Formula & Space group & Theory & Shear modulus G [GPa] \\
\hline
intermetallic FeCu2Pd3Rh2 & P1 & ML-r²SCAN & 65 \\
Ir3S2SiZr3 & Pnma & ML-r²SCAN & 90 \\
lithium yttrium sulfide Li2YS3 & P-1 & ML-r²SCAN & 22.7 \\
Al2GePdSe6 & P21 & ML-r²SCAN & 13.0 \\
silver gallium sulfide Ag3GaS4 & I-42m & ML-r²SCAN & 10.5 \\
Fe2GeO4Te & R-3m & ML-r2SCAN+U & 42.5 \\
Ge5Pd16SbScSi5 & I-4 & ML-r²SCAN & 40.8 \\
calcium nickel aluminum germanide Ca2Ni4AlGe3 & P-4m2 & ML-r²SCAN & 41.8 \\